Estimates only: a machine-learned model predicted what each named method would give, and no value below is a calculation or measurement. Some random noise has been added.

The value we adopt for the surrogate HSE06 pair binding energy of the 1NN complex of one Ru atom in an interstitial position with N on the Ge sublattice in SiGe, ordered as zinc blende (the real alloy is random) (remark: all defects neutral) is 2.0 eV.
If you need the defect binding energy (pair and separate parts all uncharged, positive means bound) for a single vanadium atom replacing Si and the F-on-Ge substitution side by side in SiGe, surrogate HSE06 gives 2.58 eV.
Estimated attachment energy (one extra neutral interstitial joining a neutral cluster, positive if bound) for an interstitial Co atom added to the BiV complex in germanium (surrogate HSE06): 2.9 eV.
Estimated association energy (energy released on pairing, with all species neutral) for a single Na atom replacing Si immediately neighbouring In at a site normally held by Ge in SiGe, ordered as zinc blende (the real alloy is random) (surrogate HSE06): 1.44 eV.
The predicted interstitial binding energy (relative to the existing neutral cluster and a distant neutral interstitial, positive if bound) for the W_i defect added to a single Bi4V defect in Si (Fd-3m), using surrogate HSE06, is 0.3 eV.
When the Pt-on-Ge substitution directly beside one C atom in an interstitial position in SiGe, ordered as zinc blende (the real alloy is random) (remark: all defects neutral) is treated with surrogate HSE06, the pairwise binding energy is 1.49 eV.
